Task: estimate the ML-r2SCAN result for AlGe₃MnThY₃ (space group P-6m2).
Answer: estimated energy band gap 0.00 eV

Q: What does ML-r²SCAN on a learned potential's paths give for Sr vacancy migration in Al₇O₁₆Sr₆ (space group I-43d) (path: the easiest)?
A: The migration barrier is 1.70 eV.

Task: estimate the ML-r2SCAN result for CoHfIrTa (space group F-43m).
Answer: bulk modulus K 217 GPa

Task: estimate the ML-r²SCAN+rVV10 result for RhS₄Y₆ (space group Cmcm).
Answer: estimated energy band gap 0.00 eV

Q: What does ML-LDA give for TiZr (space group P-6m2)?
A: The bulk modulus K is 113 GPa.

Task: estimate the ML-DD-RSH-CAM result for interstitial Zn in Cl₆ZnZr (space group P2/c) (remark: further charges may be stable).
Answer: acceptor ionization energy (0/-) 5.41 eV

Q: What does ML-r²SCAN+rVV10 give for B₁₈H₃₂N₄O₄ (space group P-1)?
A: The effective mass of holes is 13.8 m0.

Task: estimate the ML-r²SCAN with HSE06 band edges result for Ag-site Sn in Ag₂BInS₄ (space group I-4) (remark: further charges may be stable).
Answer: acceptor ionization energy (0/-) 1.88 eV

Task: estimate the ML-HSE06 result for RbAl23O34 (space group Amm2).
Answer: ion-clamped dielectric constant 2.73

Q: What does ML-r2SCAN give for C₃₀H₄₈O (101) (space group P1)?
A: The γ_surf is 0.05 J m-2.

Task: estimate the ML-r2SCAN result for Cu₅Nd₅O₁₃ (111) (space group P2/m).
Answer: γ_surf 1.01 J m-2

Q: What does ML-r²SCAN+rVV10 with HSE06 band edges give for indium monoselenide (0001) [P-6m2] on a rhombohedral LaCuO₂ (01-12) substrate?
A: The barrier height for holes going from InSe to LaCuO₂ is -0.09 eV.